Estimated by a model fitted to DFT

1. diamond cubic Si, complex of substitutional aluminum on the silicon sublattice and a vacant silicon site: surrogate HSE06 E_B (neutral) 1.76 eV
2. α-GaN, Fe_Ga-Sr_Ga complex: ML-predicted HSE06 association energy for Fe_Ga(0) + Sr_Ga(-1) → Fe_Ga–Sr_Ga(-1) 0.12 eV
3. α-Al2O3, W_Al-V_O pair: ML-HSE06 binding energy, neutral complex from neutral partners 1.69 eV
4. hexagonal La2O3, iron at a lanthanum site next to a Mo_La substitution: ML-HSE06 Fermi-level-dependent binding energy at mid-gap 0.42 eV
5. 4H-SiC (P63mc), Mg on Si's site next to Se on C's site: estimated HSE06 E_B (neutral) 5.89 eV
6. rutile SnO2, nearest-neighbour configuration of the V_Sn defect and the Mg_Sn substitutional defect: ML-estimated HSE06 energy gain upon Mg_Sn(-2) + v_Sn(-1) → Mg_Sn–v_Sn(-3) 0.13 eV
7. monoclinic HfO2 (P21/c), nearest-neighbour configuration of interstitial O and the Fe interstitial: surrogate HSE06 binding energy (positive if they attract) (Fe_i(+1) + O_i(-2) → Fe_i–O_i(-1)) 0.88 eV
8. 2H-MoS2 (P63/mmc), nearest-neighbor pair of a V_S vacancy and substitutional barium on the molybdenum sublattice: ML-estimated HSE06 binding energy (attraction positive) for Ba_Mo(-2) + v_S(0) → Ba_Mo–v_S(-2) 1.11 eV
9. hafnon (HfSiO4), nearest-neighbor pair of an extra, interstitial C atom and a Be_Hf substitution: ML-estimated HSE06 binding energy of the pair in charge state -1 3.08 eV
10. wurtzite ZnO, one C atom in place of a host O atom immediately neighbouring Se substituting for O: ML-estimated HSE06 charge-conserving binding energy for C_O(+4) + Se_O(0) → C_O–Se_O(+4) 0.85 eV
11. 2H-AlN, Zn in place of one Al atom beside a Mn atom occupying an Al site: ML-estimated HSE06 binding energy with the Fermi level at the valence band's top 0.08 eV
12. 2H-WSe2, Ga_W-N_Se pair: ML-predicted HSE06 binding energy for Ga_W(-2) + N_Se(-1) → Ga_W–N_Se(-3) -0.7 eV
13. zinc-blende InP (F-43m), P on In's site next to Sc on In's site: estimated HSE06 defect-pair binding energy for P_In(0) + Sc_In(0) → P_In–Sc_In(0) 0.15 eV
14. cubic Sc2O3 (Ia-3), Ge on the Sc sublattice directly beside an interstitial H atom: surrogate HSE06 binding energy (positive if they attract) (Fermi level at the conduction band's bottom) -0.26 eV
15. h-BN (P63/mmc), Mg on B's site next to a vacancy of B: surrogate HSE06 Fermi-level-dependent binding energy at mid-gap 2.3 eV
16. HfZrO4 (Pc), H_i-Na_i pair, an ordered alloy: estimated HSE06 Fermi-level-dependent binding energy at the host's own trapped hole's level -0.08 eV
17. alpha-quartz SiO2, silicon vacancy beside arsenic at an oxygen site: surrogate HSE06 complex binding energy for total charge -1 7.97 eV
18. c-BAs, complex of the Mn_i defect and a single B vacancy at nearest-neighbour separation: ML-HSE06 binding energy associated with v_B(-2) + Mn_i(+1) → v_B–Mn_i(-1) 2.71 eV
19. monoclinic ZrO2 (P21/c), Si in place of one O atom beside a Cl atom occupying an O site: ML-estimated HSE06 binding energy (positive if they attract) (Fermi level at mid-gap) 0.01 eV
20. ceria (CeO2) (Fm-3m), La on the Ce sublattice and substitutional Ge on the Ce site side by side: surrogate HSE06 binding energy in the neutral charge state 0.61 eV
21. InGaZnO4 (P2/m), first-neighbour pair formed by Te at a site normally held by O and Te at a site normally held by O, an ordered alloy: surrogate HSE06 fixed-charge binding energy for Te_O(+2) + Te_O(+2) → Te_O–Te_O(+4) 0.04 eV
22. rutile TiO2, lanthanum at a titanium site next to a hydrogen atom at an interstitial site: estimated HSE06 stabilization energy of the pair in La_Ti(+1) + H_i(+1) → La_Ti–H_i(+2) 0.08 eV
23. β-Ga2O3, Mo_Ga-Li_i complex: ML-HSE06 defect-pair binding energy for Mo_Ga(+1) + Li_i(+1) → Mo_Ga–Li_i(+2) -0.35 eV
24. germanium, chlorine atom at an interstitial site beside substitutional aluminum on the germanium sublattice: ML-estimated HSE06 neutral binding energy 1.53 eV
25. zinc-blende GaSb (F-43m), nearest-neighbor pair of a Mg atom occupying a Ga site and La at a Ga site: ML-estimated HSE06 complex binding energy, La_Ga(0) + Mg_Ga(-1) → La_Ga–Mg_Ga(-1) 0.02 eV
26. α-quartz GeO2 (P3121), Mg on Ge's site next to Te on O's site: estimated HSE06 pair binding energy at total charge +2 5.26 eV
27. Cu2O (Pn-3m), Cl on the O site paired with Ti on the Cu site: ML-estimated HSE06 neutral-state association energy 1.52 eV
28. cubic In2O3, calcium atom occupying an indium site paired with a Hf_In substitution: ML-HSE06 binding energy of the neutral pair 2.53 eV
29. diamond, Sb substituting for C immediately neighbouring a vacant C site: estimated HSE06 Fermi-level-dependent binding energy at the valence band's top 6.86 eV
30. cubic ZnTe, S_Te substitutional defect paired with Te occupying one Zn site at nearest-neighbour distance: ML-estimated HSE06 binding energy (positive if they attract) (Fermi level at mid-gap) 0.5 eV
31. zircon (ZrSiO4), first-neighbour pair formed by Cr at an interstitial site and Cd at a site normally held by Zr: ML-HSE06 binding energy of the complex formed via Cd_Zr(-2) + Cr_i(+2) → Cd_Zr–Cr_i(0) 2.39 eV